# Surrogate-model predictions for real and hypothetical materials (not first-principles results)

ML-r2SCAN+rVV10 predicts that CsGaSnTe4 (P4/n) has a predicted band gap of 0.85 eV.
ML-r²SCAN gives Li₂Pt₂As (C2/c, monoclinic) a phonon-limited resistivity at 300 K of 29.1 μΩ cm.
ML-r²SCAN predicts that the V_{Ca}⁰ defect in Ca₄HfN₄ (P-1, triclinic) (under calcium-rich conditions) has a formation energy of 5.22 eV.
ML-r²SCAN gives Y₂SbSn₆Si₄ (R-3m, rhombohedral) a shear modulus of 33.1 GPa.
ML-r²SCAN predicts that SmInSe3 (Pmc21) has a formation energy of -1.44 eV/atom.
ML-r2SCAN+U predicts that Ba₂SrCr₂MoO₉ (P6₃/mmc, hexagonal) has a mean electron effective mass of 2.30 m_e.
ML-r2SCAN+U on a learned potential's paths predicts that V_{La} migration in La₂NiCoS₆ (P2₁/c, monoclinic) (ion charge: 3, path: the easiest) has a migration barrier of 2.06 eV.
ML-r²SCAN predicts that Cs₄MnCu₄H₁₁ (P1, triclinic) (remark: without LO-TO splitting) has a highest zone-center phonon frequency of 1734 cm-1.
ML-r2SCAN+rVV10 with HSE06 band edges gives trigonal BaMg₂Sb₂ (0001) covered by rock-salt NdS (100) (remark: this method failed a lab check; 4f levels left out) an electron barrier of 0.09 eV.
ML-r²SCAN gives the Cu host with Ba solute at T = 450 K a free energy of segregation to grain boundaries of -2.33 eV.
ML-r²SCAN predicts that a crystalline Ta₃ScN₄/amorphous HfO₂ gate stack (remark: a learned potential made the glass) has a unrelaxed work of separation of 1.61 J/m².
ML-r2SCAN+U and HSE06 predicts that AgNb₃O₆(PO₄)₂ (P2₁/m, monoclinic) has a static dielectric constant of 18.9.
ML-r²SCAN gives a-SiO₂/a-HfO₂ (oxide layer: 75% Ho + 25% Lu) (remark: a learned potential made the glass; this method failed a lab check; the HfO2 is largely crystalline) a threshold shift of -0.314 V.
ML-HSE06 gives the Eu_{Mg} defect in Cs₄Mg₃H₁₀ (Cmce, orthorhombic) (remark: further charges may be stable) a transition level above valence band (+1/0) of 1.82 eV.
ML-r2SCAN+rVV10 gives RbPCl₆ (C2/c, monoclinic) a hole mass of 3.9 m_e.
ML-HSE06 gives Ca₂MnGe₂ (C2/m, monoclinic) a predicted band gap of 0.00 eV.